These calculated values have been blurred a little, so none is exact.

In this work, the upper-bound migration energy Em parallel to the (2 0 -1) plane for migration of the Ag interstitial in Ga2O3 (C2/m, monoclinic, β-phase, +1 charge state) at the approximate r2SCAN meta-GGA level is 2.5 eV.
Density functional theory with approximate PBE0 puts the (0/-) charge transition level above the VBM for the Ca_Al–Ca_Al complex in alpha-Al2O3 at about 2.07 eV.
With exchange and correlation described by approximate r2SCAN meta-GGA, the migration barrier within the (1 0 -1) plane for vacancy-mediated Al diffusion on the Ti sublattice in TiO2 (I4_1/amd, tetragonal, anatase, -5 charge state) (remark: The guest and the vacancy have formal charges of one sign, so they may repel, and be kept together only by the definition) is about 2.19 eV.
If approximate HSE06 hybrid DFT is used for P in place of N at the interface of AlN on GaN(0001) (2.85×10¹⁴ per cm²), the resulting substitutional impurity energy on the nitrogen site in the bulk region of AlN, referenced to the principal interface site is about 1.34 eV.
As for carbon occupying Ge or Si lattice sites at the interface of Si0.5Ge0.5 on (110)-oriented silicon (1.19×10¹⁴ atoms/cm²) (remark: the alloy is an ordered stand-in), the dopant energy at the interface relative to that in bulk Si0.5Ge0.5 with approximate r2SCAN meta-GGA comes out at about -0.14 eV.
With approximate r²SCAN with HSE06 band edges, the hole Schottky barrier for Lu on BAs(001) (remark: this method failed a lab check: a barrier's change between two contacts on one III–V crystal; this method failed a lab check: a barrier's change between two nitrides or other such compounds on Si or Ge) is about 1.0 eV.
Next is the AlxGa1−xSb (x = 0.875)/AlP1−xSbx (x = 0.9375) interface, strained to Al0.875Ga0.125Sb (110), where approximate HSE06 + SOC puts the VBM of Al0.875Ga0.125Sb relative to AlP0.0625Sb0.9375 at 0.00 eV.
Approximate HSE06 hybrid DFT predicts the Eb (neutral defects, isolated defects minus complex) for the H_i–N_C complex in 3C-SiC (F-43m, cubic) to be 1.4 eV.
The predicted free energy of solute segregation to grain boundaries for the Be impurity in Al at T = 700 K, using approximate r2SCAN meta-GGA, is -0.3 eV.
For indium occupying Ge or Si lattice sites at the interface of Si0.75Ge0.25 on (110)-oriented silicon (0.6×10¹⁴ atoms/cm²) (remark: the alloy is an ordered stand-in), the approximate r2SCAN meta-GGA dopant energy at the interface relative to that in bulk Si0.75Ge0.25 is about 0.01 eV.
We consider P-6m2 WN(0001) on Pnma SrZnO2(001) (remark: this method failed a lab check: work of separation), for which the approximate r²SCAN+rVV10 work of interfacial separation is 3.22 J m⁻².
Within approximate HSE06 hybrid DFT, the interfacial segregation energy (Si bulk reference) for Sb_Ge or Sb_Si at the Ge/Si(111) interface (1.95×10¹⁴ atoms/cm²) comes to about 0.0 eV.
Going by approximate HSE06 hybrid DFT, the Eb (neutral defects, isolated defects minus complex) for a vacancy of O next to a vacancy of O in hexagonal La2O3 (P-3m1) should be about -0.78 eV.
Applied to Zr migration by the interstitial mechanism in Y3Al5O12 (Ia-3d, garnet, charge +2) (remark: At the highest saddle the closed shell isn't the lowest electronic state; If the spin changes on the way, to 2 unpaired electrons, the barrier in r2SCAN could be as low as 1.94 eV; If the spin changes on the way, to 2 unpaired electrons, the barrier in HSE06 could be as low as 2.12 eV), approximate r2SCAN meta-GGA gives the three-dimensional migration energy as about 1.67 eV.
Approximate HSE06 hybrid DFT | the Se_Si–Se_Si complex in c-Si | Eb (neutral defects, isolated defects minus complex) | 1.8 eV
Approximate HSE06 hybrid DFT | the Li_i–B_Si complex in diamond cubic Si (Fd-3m, cubic) | Eb (neutral defects, isolated defects minus complex) | about 1.74 eV
Property: segregation energy per point defect; system: a Σ5 (310) CSL boundary in Ir with Cl-for-Ir substitution at the large-volume site; approximate r²SCAN (VASP, on a learned potential's structure, cutoff ev: 450, mesh ang: 32) value: -2.35 eV.
The approximate r²SCAN+rVV10 with HSE06 band edges prediction for the CBM of GaSe relative to GeSe of GaSe on GeSe is -0.35 eV.
